1. LiLu2NbO6 in P21/c, monoclinic: ML-r2SCAN index of refraction 2.09
2. AcWN3 in R3m, rhombohedral: ML-r2SCAN and HSE06 index of refraction 3.09
3. BrI in P42/ncm, tetragonal: ML-HSE06 index of refraction 2.52
4. Gd4Mo4O11 in Pbam: ML-PBEsol+U, on the structure from r2SCAN, of the electrons alone, at long wavelengths index of refraction 2.88
5. TeV2O7 in P1, triclinic: ML-r2SCAN+U, of the electrons alone, at long wavelengths index of refraction 2.19
6. Zn4MnTe4S in P42/mnm, tetragonal: ML-HSE06 index of refraction 2.61
7. Li2Cu2(Ta2O7)F2 in C2/c, monoclinic: ML-PBEsol+U index of refraction 2.11
8. AlVO3 in C2/c, monoclinic: ML-HSE06 index of refraction 1.96
9. Hf2Mg2Zr2CuO11 in Pnma: ML-r2SCAN, of the electrons alone, at long wavelengths index of refraction 2.13
10. ErCoAuSeO7 in C2/c: ML-r2SCAN index of refraction 2.31
11. La8MgBe7Ge4O28 in P-421m, tetragonal: ML-HSE06 index of refraction 1.87
12. Rb8UMn3I2Cl16 in I4/mmm, tetragonal: ML-r2SCAN+U+rVV10 and HSE06 index of refraction 1.663
13. TbHTe in P-6m2, hexagonal: ML-r2SCAN index of refraction 3.09
14. NaBa2IO6 in P-421m, tetragonal: ML-HSE06 index of refraction 1.80
15. CaAg2P4O12 in P4/nbm, tetragonal: ML-r2SCAN index of refraction 1.70
16. Bi2MgO4 in Cmce, orthorhombic: ML-PBE0, of the electrons alone, at long wavelengths index of refraction 2.24
17. Mg2InSbO6 in R3, rhombohedral: ML-r2SCAN index of refraction 1.93
18. Y6AsPS6O8 in P-1: ML-r2SCAN index of refraction 2.24
19. K3US4 in P2/c: ML-r2SCAN+rVV10 and HSE06 index of refraction 2.04
20. Fr3Nb3O6(BO3)2 in R-3, rhombohedral: ML-r2SCAN index of refraction 2.00
21. Ca5Mg5Sn2Ge3O20 in Imma, orthorhombic: ML-r2SCAN index of refraction 1.83
22. Ba4Mn2NbNiO11 in P21, monoclinic: ML-r2SCAN+U and HSE06 index of refraction 2.22
23. BaFeGaO4 in Imma, orthorhombic: ML-HSE06 index of refraction 1.94
24. Ag2Se2 in P-62m, hexagonal: ML-r2SCAN index of refraction 3.82
25. RbTlS2 in R-3m, rhombohedral: ML-HSE06 index of refraction 2.43
26. Li2BaCoV2O8 in P-3: ML-r2SCAN+U and HSE06 index of refraction 1.93
27. Bi4Te3O3 in R3m, rhombohedral: ML-r2SCAN, of the electrons alone, at long wavelengths index of refraction 3.91
28. NaLa(SiN2)2 in P21/m, monoclinic: ML-r2SCAN index of refraction 2.21
29. Fe2AlO4 in P4122, tetragonal: ML-HSE06 index of refraction 2.11
30. Sr2YAg5S6 in P1, triclinic: ML-HSE06 index of refraction 2.44
31. Tl2SeS2 in I41md, tetragonal: ML-r2SCAN, of the electrons alone, at long wavelengths index of refraction 2.70
32. Mn6O11 in P-1, triclinic: ML-HSE06, on the structure from r2SCAN+U, of the electrons alone, at long wavelengths index of refraction 2.66